ML-r2SCAN predicts that Sr5Rh4Sn (P4/mmm) has an ε2 at 5 eV excluding the intraband (Drude) term of 4.41.

ML-r2SCAN predicts that Al7Zn4Cu3Ag (P-1) has an ε2 at 5 eV excluding the intraband (Drude) term of 3.35.

ML-r2SCAN predicts that Hf2Zn3In3 (Pmmm) has an ε2 at 5 eV excluding the intraband (Drude) term of 12.4.

ML-r2SCAN gives Sc2In17 (R-3m) an ε2 at 5 eV excluding the intraband (Drude) term of 2.48.

ML-r2SCAN gives La3Zn9Al2 (Immm) an ε2 at 5 eV excluding the intraband (Drude) term of 7.61.

ML-r2SCAN predicts that YNb3 (Cmcm) has an ε2 at 5 eV excluding the intraband (Drude) term of 10.7.

ML-r2SCAN predicts that Au3In2Sb2 (C2/m) has an ε2 at 5 eV excluding the intraband (Drude) term of 4.61.

ML-r2SCAN predicts that Sc3Ni4Mn2Si2 (Immm) has an ε2 at 5 eV excluding the intraband (Drude) term of 7.29.

ML-r2SCAN predicts that La2Y2Mn3Fe3Co2 (Cmmm) has an ε2 at 5 eV excluding the intraband (Drude) term of 6.12.

ML-r2SCAN gives SrPd2Ge2 (P2_1/m) an ε2 at 5 eV excluding the intraband (Drude) term of 6.60.

ML-r2SCAN predicts that P2Zn4Al3 (Cmce) has an ε2 at 5 eV excluding the intraband (Drude) term of 7.05.

ML-r2SCAN+rVV10 gives PdCrSe3 (Pm) an ε2 at 5 eV excluding the intraband (Drude) term of 6.12.

ML-r2SCAN gives Hf35Zr5Ga8Pd4Ru28 (R-3m) an ε2 at 5 eV excluding the intraband (Drude) term of 12.5.

ML-r2SCAN gives Y2Pt4Ga3Al (P-4m2) an ε2 at 5 eV excluding the intraband (Drude) term of 7.60.

ML-r2SCAN gives Ta6Mn5Co (Immm) an ε2 at 5 eV excluding the intraband (Drude) term of 15.4.

ML-r2SCAN gives Nb4BiC2Mn (P-6m2) an ε2 at 5 eV excluding the intraband (Drude) term of 12.0.

ML-r2SCAN+U gives Na3NiRh3O8 (R-3m) an ε2 at 5 eV excluding the intraband (Drude) term of 3.97.

ML-r2SCAN predicts that YRuAl4 (Pmma) has an ε2 at 5 eV excluding the intraband (Drude) term of 9.9.

ML-r2SCAN predicts that InW4O8 (F-43m) has an ε2 at 5 eV excluding the intraband (Drude) term of 5.43.

ML-r2SCAN gives TiCa5Pd6 (Immm) an ε2 at 5 eV excluding the intraband (Drude) term of 4.94.

ML-r2SCAN predicts that LaCu2Si9 (P63/mmc) has an ε2 at 5 eV excluding the intraband (Drude) term of 8.44.

ML-r2SCAN predicts that LaPtGa2Ge (I4mm) has an ε2 at 5 eV excluding the intraband (Drude) term of 8.7.

ML-r2SCAN predicts that Ga3Fe6Sn2Pd (P63/mmc) has an ε2 at 5 eV excluding the intraband (Drude) term of 9.4.

ML-r2SCAN gives Cu4Ir5Si (C2/m) an ε2 at 5 eV excluding the intraband (Drude) term of 6.68.

ML-r2SCAN predicts that Ti5NiS8 (F-43m) has an ε2 at 5 eV excluding the intraband (Drude) term of 6.66.

ML-r2SCAN predicts that Ta8CO3 (C2/m) has an ε2 at 5 eV excluding the intraband (Drude) term of 10.0.

ML-r2SCAN predicts that Se5Sn (Cmmm) has an ε2 at 5 eV excluding the intraband (Drude) term of 5.37.

ML-r2SCAN predicts that Nb4Ge2SeN (P-3m1) has an ε2 at 5 eV excluding the intraband (Drude) term of 10.1.

ML-r2SCAN gives Zr4Se2O (C2/m) an ε2 at 5 eV excluding the intraband (Drude) term of 7.42.

ML-r2SCAN predicts that La3Cu4Zn4 (Immm) has an ε2 at 5 eV excluding the intraband (Drude) term of 5.69.

ML-r2SCAN predicts that NiRh2Pt5 (Fmmm) has an ε2 at 5 eV excluding the intraband (Drude) term of 4.78.

ML-r2SCAN predicts that CeRh2Ge2 (I4/mmm) has an ε2 at 5 eV excluding the intraband (Drude) term of 8.38.